Surrogate-model predictions

estimated r²SCAN+rVV10 run on rock-salt ThGe(100)/post-perovskite CaPtO3(011) stack (remark: this method failed a lab check: work of separation) finished: interfacial work of separation = 2.81 J/m²
estimated r²SCAN+rVV10 run on lead(111) on TaN-ended tungsten carbide-structured tantalum nitride (10−11) (remark: this method has passed no lab check, and failed one on pairs that react) finished: interfacial work of separation = 1.64 J/m²
estimated r²SCAN+rVV10 run on trigonal Ag2BaS2(0001)/rhombohedral TlErS2(0001) stack finished: interfacial work of separation = 0.36 J/m²
estimated r²SCAN+rVV10 run on cubic potassium hexafluorosilicate (110)/ilmenite-type calcium stannate (10-14) stack finished: interfacial work of separation = 0.94 J/m²
estimated r²SCAN+rVV10 run on cubic gallium antimonide (110)/rhombohedral NaInSe2(10-14) stack finished: interfacial work of separation = 0.39 J/m²
estimated r²SCAN+rVV10 run on cubic ScPd3(110)/rhombohedral bismuth telluride (0001) stack (remark: this method failed a lab check: work of separation) finished: interfacial work of separation = 1.72 J/m²
estimated r²SCAN+rVV10 run on rhombohedral bismuth(0001)/rhombohedral nickel titanate (0001) stack (remark: this method failed a lab check: work of separation) finished: interfacial work of separation = 0.75 J/m²
estimated r²SCAN+rVV10 run on Pm-3m ErMg(111) on I-42d CuAlSe2(101) (remark: this method failed a lab check: work of separation) finished: interfacial work of separation = 2.32 J/m²
estimated r²SCAN+rVV10 run on Cmce LaOS(110) on R-3m Sr2NI(0001) finished: interfacial work of separation = 0.29 J/m²
estimated r²SCAN+rVV10 run on tetragonal CoPt(100)/cubic antiperovskite Sr3BiN(110) stack (remark: this method failed a lab check: work of separation) finished: interfacial work of separation = 1.58 J/m²
estimated r²SCAN+rVV10 run on orthorhombic calcium orthostannate (101)/rhombohedral silver indium oxide (01-12) stack finished: interfacial work of separation = 1.25 J/m²
estimated r²SCAN+rVV10 run on P63/mmc CrSb(0001) on C2/m Pt3Si(110) finished: interfacial work of separation = 3.01 J/m²
estimated r²SCAN+rVV10 run on orthorhombic SrSn(111)/cubic MgAu(110) stack finished: interfacial work of separation = 1.28 J/m²
estimated r²SCAN+rVV10 run on cubic scandium dodecaboride (111)/CsCl-type HoMg(100) stack finished: interfacial work of separation = 4.33 J/m²
estimated r²SCAN+rVV10 run on Pm-3m LiTl(100) on F-43m BN(100) (remark: this method failed a lab check: work of separation) finished: interfacial work of separation = 2.15 J/m²
estimated r²SCAN+rVV10 run on I4/m Nb5Se4(100) on P213 PdGa(110) finished: interfacial work of separation = 1.19 J/m²
estimated r²SCAN+rVV10 run on hexagonal close-packed osmium(10-11)/tetragonal Hf3Ge2(110) stack finished: interfacial work of separation = 5.72 J/m²
estimated r²SCAN+rVV10 run on orthorhombic FeAl6(111)/hexagonal zinc(0001) stack finished: interfacial work of separation = 1.53 J/m²
estimated r²SCAN+rVV10 run on MAX-phase Ti2GaN(0001)/tetragonal Sr2ZnN2(001) stack (remark: this method failed a lab check: work of separation) finished: interfacial work of separation = 0.93 J/m²
estimated r²SCAN+rVV10 run on tetragonal Nb3Si2(100)/cubic titanium carbide (100) stack finished: interfacial work of separation = 3.17 J/m²
estimated r²SCAN+rVV10 run on hexagonal aluminum diboride (0001)/orthorhombic yttrium orthoaluminate (110) stack (remark: this method failed a lab check: work of separation) finished: interfacial work of separation = 1.3 J/m²
estimated r²SCAN+rVV10 run on cubic lead titanate (110)/orthorhombic calcium stannate (010) stack finished: interfacial work of separation = 1.69 J/m²
estimated r²SCAN+rVV10 run on P63/mmc V2AlC(0001) on I41/a HfGeO4(001) (remark: this method failed a lab check: work of separation) finished: interfacial work of separation = 3.31 J/m²
estimated r²SCAN+rVV10 run on face-centered cubic gold(111)/hexagonal Sr3GaN3(0001) stack (remark: this method failed a lab check: work of separation) finished: interfacial work of separation = 1.37 J/m²